Output of a DFT surrogate for materials that may not exist

With ML-HSE06 + SOC, we obtain for the In0.8125Ga0.1875As0.9375P0.0625–Ge heterointerface, (001) orientation, at the in-plane lattice constant of In0.625Al0.375As (remark: this method failed a lab check) a hole barrier from the first layer into the second of -0.60 eV.

With an ML model of the study of a defect (r2SCAN, against HSE06's band edges), we obtain for Ir_i in monoclinic LiAcTaVO7 (No. 4) (remark: further charges may be stable) a defect's formation energy in mid-gap, under the growth that favours it of 2.00 eV.